Machine-learning estimates for materials that may not exist (not simulated directly):

Zr₅Te₆(101̄1) (P3̄m1)/Sm₂O₂S(011̄1) (P3̄m1) by ML-r²SCAN+rVV10 (remark: this method failed a lab check) => ideal work of separation 0.69 J m⁻²
silver fluorosulfonate [#4], N on the O site, in the growth that favours it most by ML-r²SCAN with HSE06 band edges (remark: further charges may be stable) => energy of defect formation with the Fermi level at the gap centre 2.98 eV
RuAl₇O₁₂ [#167] by ML-r2SCAN => hole effective mass 8.9 m_e
a-Ga₁₈Sb₄₉Se₃₃ by ML-r2SCAN (remark: a learned potential made the glass) => static k value 29.9
a-Sc₀.₈P₀.₂O₁.₇/Ge₇Sn by ML-r²SCAN with hybrid band edges (remark: a learned potential made the glass; this method failed a lab check) => ΔEc (Sc₀.₈P₀.₂O₁.₇ relative to Ge₇Sn) 3.51 eV
W(110) on OsB2(210) (ruthenium diboride structure) by ML-r²SCAN+rVV10 (remark: this method failed a lab check) => ideal work of separation 4.63 J m⁻²
interface between crystalline Bi₃HfN₄ and a-ZrO₂ by ML-r2SCAN (remark: a learned potential made the glass; this method failed a lab check) => Φm,eff 4.03 eV
ThRu2Si2 [Fddd] by ML-r2SCAN => bulk modulus B 167 GPa
Sn₂Ga₆In [#12] by ML-r2SCAN => rigidity modulus 12.5 GPa
Ga₂Ta₃TiC₂ [#156], (011̄3) face by ML-r2SCAN => surface energy γ 2.37 J m⁻²
interface between crystalline HfRh and a-ZrO₂ by ML-r2SCAN (remark: a learned potential made the glass; this method failed a lab check) => Φm,eff 3.69 eV
Ga(010) in contact with HfO₂(110) (polar orthorhombic hafnia type) by ML-r²SCAN+rVV10 with HSE06 band edges => n-type Schottky barrier height 2.34 eV
Zr₄BN [#12], (221̄) face by ML-r2SCAN => surface energy γ 1.82 J m⁻²
SnCrAuTe₅ [#8] by ML-r²SCAN+rVV10 => bulk modulus B 38.0 GPa
Ag₈Rb₃₉K₁₃As₂₀ [#107] by ML-HSE06 => predicted bandgap energy 1.24 eV
PdGa₂Zn₃Zr₄Hf₄ [#122] by ML-r2SCAN => bulk modulus B 121 GPa